Estimates for ideal, clean interfaces

Calculations on Li2O(111) (Fm-3m)/Cr2O3(0001) (R-3c) with surrogate r2SCAN+rVV10 yield an interfacial work of separation of 1.79 J/m2.
Calculations on Ca(001) on ZrO2(101) (tetragonal zirconia structure) with surrogate r2SCAN+rVV10 (remark: this method failed a lab check: a work of adhesion's change between two substrates) yield an interfacial work of separation of 1.22 J/m2.
With surrogate r2SCAN+rVV10, we obtain for K2SnCl6(110) (Fm-3m)/Ca3GeO(121) (Imma) an interfacial work of separation of 1.53 J/m2.
With surrogate r2SCAN+rVV10, we obtain for PtGe(001) (Pnma)/MoN(10-10) (P6_3mc) an interfacial work of separation of 2.26 J/m2.
With surrogate r2SCAN+rVV10, we obtain for Rh(111) on corundum-structured Ga2O3(0001) (remark: this method failed a lab check: a work of adhesion's change between two substrates) an interfacial work of separation of 1.49 J/m2.
With surrogate r2SCAN+rVV10, we obtain for Ni2Si(100) (Pnma)/Ta2Se3(10-1) (P2_1/m) an interfacial work of separation of 1.51 J/m2.
With surrogate r2SCAN+rVV10, we obtain for Pm-3m VIr3(110) on R-3m YOF(0001) (remark: this method failed a lab check: work of separation) an interfacial work of separation of 0.7 J/m2.
Calculations on Ti2AlC(0001) (P6_3/mmc)/BaWO4(101) (I4_1/a) with surrogate r2SCAN+rVV10 (remark: this method failed a lab check: work of separation) yield an interfacial work of separation of 1.47 J/m2.
With surrogate r2SCAN+rVV10, we obtain for ScB12(100) (Fm-3m)/Gd2Ti2O7(100) (Fd-3m) (remark: this method failed a lab check: work of separation) an interfacial work of separation of 1.78 J/m2.
Calculations on Cu(110) (Fm-3m)/SrHBr(001) (P4/nmm) with surrogate r2SCAN+rVV10 (remark: this method failed a lab check: work of separation) yield an interfacial work of separation of 0.41 J/m2.
Calculations on Cmcm SrSn(010) on Pmc21 AlGaN2(100) [wurtzite (11-20)] with surrogate r2SCAN+rVV10 (remark: this method failed a lab check: work of separation) yield an interfacial work of separation of 0.9 J/m2.
Calculations on NiSb2(010) (Pnnm)/LaAlO3(11-20) (R-3c) with surrogate r2SCAN+rVV10 (remark: this method failed a lab check: work of separation) yield an interfacial work of separation of 0.83 J/m2.
Calculations on YB12(110) (Fm-3m)/Ti5Te4(100) (I4/m) with surrogate r2SCAN+rVV10 yield an interfacial work of separation of 1.19 J/m2.
Calculations on CuPd(110) on MoSi2(110) with surrogate r2SCAN+rVV10 (remark: this method has passed no lab check, and failed one on pairs that react) yield an interfacial work of separation of 3.83 J/m2.
With surrogate r2SCAN+rVV10, we obtain for TiSb2(110) (I4/mcm)/TaSi2(0001) (P6_422) an interfacial work of separation of 2.4 J/m2.
With surrogate r2SCAN+rVV10, we obtain for BaTiO3(100) (Amm2)/Ba2PdF6(100) (Cmce) an interfacial work of separation of 1.54 J/m2.
With surrogate r2SCAN+rVV10, we obtain for Zr(0001) on bixbyite-structured In2O3(110) (remark: this method failed a lab check: a work of adhesion's change between two substrates) an interfacial work of separation of 3.98 J/m2.
Calculations on V3Ge(100) (Pm-3n)/ThRh3(100) (Pm-3m) with surrogate r2SCAN+rVV10 yield an interfacial work of separation of 5.48 J/m2.
Calculations on Al(100) (Fm-3m)/AgAlS2(110) (I-42d) with surrogate r2SCAN+rVV10 (remark: this method failed a lab check: work of separation) yield an interfacial work of separation of 0.75 J/m2.
Calculations on Fm-3m PbSe(111) on C2/c SrGeO3(10-1) with surrogate r2SCAN+rVV10 yield an interfacial work of separation of 0.43 J/m2.
Calculations on TaON(111) (P2_1/c)/NaCl(100) (Fm-3m) with surrogate r2SCAN+rVV10 yield an interfacial work of separation of 0.44 J/m2.
With surrogate r2SCAN+rVV10, we obtain for Ir(111) on MgGa2O4(001) (spinel structure) (remark: this method failed a lab check: a work of adhesion's change between two substrates) an interfacial work of separation of 1.08 J/m2.
With surrogate r2SCAN+rVV10, we obtain for Mo(100) (Im-3m)/KrF2(112) (I4/mmm) (remark: this method failed a lab check: work of separation) an interfacial work of separation of 5.62 J/m2.
Calculations on TiH2(112) (I4/mmm)/TiIr3(110) (Pm-3m) with surrogate r2SCAN+rVV10 yield an interfacial work of separation of 3.96 J/m2.
Calculations on Ce(001) on zinc blende-structured BN(110) with surrogate r2SCAN+rVV10 (remark: this method failed its lab check) yield an interfacial work of separation of 1.86 J/m2.
With surrogate r2SCAN+rVV10, we obtain for BaAg2(011) (Imma)/MoTe2(001) (P2_1/m) an interfacial work of separation of 0.89 J/m2.
With surrogate r2SCAN+rVV10, we obtain for Mo2B(101) (I4/mcm)/Al(111) (Fm-3m) an interfacial work of separation of 3.82 J/m2.
Calculations on TbMg(110) (Pm-3m)/BaZrO3(110) (Pm-3m) with surrogate r2SCAN+rVV10 (remark: this method failed a lab check: work of separation) yield an interfacial work of separation of 1.62 J/m2.
With surrogate r2SCAN+rVV10, we obtain for TaN(100) (Fm-3m)/W(110) (Im-3m) an interfacial work of separation of 4.14 J/m2.
With surrogate r2SCAN+rVV10, we obtain for Pt(111) on VC(110) (rock salt structure) (remark: this method has passed no lab check, and failed one on pairs that react) an interfacial work of separation of 4.73 J/m2.
With surrogate r2SCAN+rVV10, we obtain for La(001) on RuB2(210) (remark: this method has passed no lab check, and failed one on pairs that react) an interfacial work of separation of 3.07 J/m2.
Calculations on Pmc21 InGaN2(100) [wurtzite (11-20)] on Pm-3m KMgH3(110) with surrogate r2SCAN+rVV10 yield an interfacial work of separation of 1.38 J/m2.